Estimates for ideal, clean interfaces

When RuO2(110) with an Ag2F(01-11) overlayer is calculated with ML-predicted r2SCAN+rVV10, the work of separation is 1.8 J/m². When Ir(111) with a Cu2GeTe3(121) overlayer is calculated with ML-predicted r2SCAN+rVV10, the work of separation is 2.48 J/m².